Estimated by a model fitted to DFT

Crystal  Symmetry  Case  Functional  Remark  Result
monoclinic HfO2  P21/c  one Li atom in place of a host Hf atom and an interstitial Mn atom side by side  surrogate HSE06  shallow levels aren't counted  energy of the -3/-4 transition above the valence band top 5.47 eV
corundum (Al2O3)  -  complex of C in place of one O atom and Sn at an Al site  ML-predicted HSE06  shallow levels aren't counted  transition level above valence band (-1/-3) 7.14 eV
α-quartz SiO2  -  nearest-neighbour pair of a single As atom replacing Si and a single B atom replacing Si  ML-HSE06  shallow levels aren't counted  transition level above valence band (+1/0) 0.73 eV
wurtzite AlN  -  Mg_Al substitution paired with a N interstitial  ML-HSE06  shallow levels aren't counted  +1/0 level, VBM-referenced 1.11 eV